## BiAs3O6 (P2/m)
ML-DFT-r2SCAN results
electronic part of the relative permittivity (εel): 4.14

## In4SnSe7 (R-3c)
ML-r²SCAN and r²SCAN+rVV10 results
electronic part of the relative permittivity (εel): 9.6